Surrogate-model predictions

Al2O3, P(i), q = +1, θ-phase by ML-predicted r2SCAN → migration barrier 0.71 eV
ZnS, Be in interstitial configuration carrying total charge +2, zinc-blende by ML-r2SCAN → migration barrier 0.89 eV
CaF2 in Fm-3m, Hf_Ca-K_i complex by surrogate HSE06 (remark: shallow levels aren't counted) → (+1/0) level measured from the valence band maximum 8.5 eV
zinc-blende InP, B on In's site next to Ga on P's site by ML-HSE06 → fixed-charge binding energy for B_In(0) + Ga_P(+1) → B_In–Ga_P(+1) 0.77 eV
silicon, one C atom in an interstitial position next to Cl on the Si sublattice by surrogate HSE06 → binding energy of the complex formed via Cl_Si(0) + C_i(-1) → Cl_Si–C_i(-1) 2.83 eV
α-quartz SiO2, Sr on Si's site next to a vacancy of O by surrogate HSE06 (remark: shallow levels aren't counted) → 0/-1 thermodynamic level (from VBM) 4.75 eV
zinc-blende GaAs, Cu_i interstitial paired with interstitial N by surrogate HSE06 → binding energy of the complex formed via Cu_i(+1) + N_i(0) → Cu_i–N_i(+1) 0.51 eV
monoclinic HfO2, interstitial Ni beside interstitial Cr by ML-predicted HSE06 → fixed-charge binding energy for Cr_i(+4) + Ni_i(+2) → Cr_i–Ni_i(+6) -1.46 eV
cubic BAs in F-43m, Y_B-N_i complex by ML-HSE06 → complex binding energy for total charge 0 0.38 eV
alpha-BeO, complex of a C_O substitution and a vacant O site by ML-estimated HSE06 → energy gain upon C_O(0) + v_O(+2) → C_O–v_O(+2) 0.78 eV
3C-SiC, Ga on C's site next to K on C's site by surrogate HSE06 → binding energy (positive if they attract) (between neutral defects) 1.52 eV
β-Ga2O3 in C2/m, Lu on Ga's site next to Si on Ga's site by surrogate HSE06 → binding energy of the neutral pair 0.08 eV